According to ML-r2SCAN meta-GGA, orthorhombic AlCScTe in Pna2_1, No. 33 has a highest figure of merit for piezoelectric energy harvesting of 2.67 GPa.
At the ML-r²SCAN+rVV10 and r²SCAN level, monoclinic Cd2MgTe3 in Cc, No. 9 shows a highest figure of merit for piezoelectric energy harvesting of 0.18 GPa.